Estimates for ideal, clean interfaces

Calculations on a hexagonal yttrium diboride (11-20)/titanium dioxide (112) (I4_1/amd) stack with ML-r2SCAN+rVV10 (remark: this method failed a lab check: work of separation) yield a work per unit area to separate the interface into two free surfaces of 2.09 J m-2.
With ML-r2SCAN+rVV10, we obtain for an orthorhombic YGe(001)/hexagonal thulium(0001) stack a work per unit area to separate the interface into two free surfaces of 2.19 J m-2.